Approximate values from a learned model for real and hypothetical materials (not first-principles results)

| Crystal | Functional | Remark | Material density [g/cm^3] |
|---|---|---|---|
| amorphous Ge0.23Sb0.26S0.51 | ML-r2SCAN+rVV10 | a learned potential made the glass | 3.98 |
| amorphous Al91Zr9 oxide | ML-r2SCAN+rVV10 | a learned potential made the glass | 3.44 |
| amorphous La0.88P0.12O1.62 | ML-r2SCAN+rVV10 | a learned potential made the glass | 5.94 |
| amorphous Al52Ba29Si19 oxide | ML-r2SCAN+rVV10 | a learned potential made the glass | 3.71 |
| amorphous Sr0.6Hf0.4O1.4 | ML-r2SCAN+rVV10 | a learned potential made the glass | 6.25 |
| amorphous zirconium aluminum oxynitride (Al/(Zr+Al) = 0.25, N/(N+O) = 0.38) | ML-r2SCAN+rVV10 | a learned potential made the glass | 5.10 |
| amorphous Zn30Ba29Sn28In13 oxide | ML-r2SCAN+rVV10 | a learned potential made the glass | 5.95 |
| amorphous Sr0.14As0.51Te0.35 | ML-r2SCAN+rVV10 | a learned potential made the glass | 5.12 |
| amorphous In0.46Si0.3Mg0.16Zn0.08O1.53 | ML-r2SCAN+rVV10 | a learned potential made the glass | 4.92 |
| amorphous Sb0.22Se0.71S0.07 | ML-r2SCAN+rVV10 | a learned potential made the glass | 4.70 |
| amorphous Sn51Ga32B9Ca8 oxide | ML-r2SCAN+rVV10 | a learned potential made the glass | 5.70 |
| amorphous Si0.52La0.41Mg0.07O1.72 | ML-r2SCAN+rVV10 | a learned potential made the glass | 4.36 |
| amorphous Si57Zr26B17 oxide | ML-r2SCAN+rVV10 | a learned potential made the glass | 2.93 |
| amorphous W76Sc13Zr11 oxynitride with 50% N | ML-r2SCAN+rVV10 | a learned potential made the glass | 7.38 |
| amorphous Al0.48Ta0.34Y0.18O1.84 | ML-r2SCAN+rVV10 | a learned potential made the glass | 5.68 |
| amorphous Si0.48Al0.29Mg0.23O1.63 | ML-r2SCAN+rVV10 | a learned potential made the glass | 2.68 |